# A fitted model's guesses for real and hypothetical materials

the ZnCdSe (Zn content 56.25%)/CdS heterojunction (substrate: AlAs(001)) was studied in ML-HSE06+SOC (remark: this method failed a lab check), where its valence band discontinuity ΔE$_v$ (positive if higher in Zn$_{0.5625}$Cd$_{0.4375}$Se) equals 0.63 eV.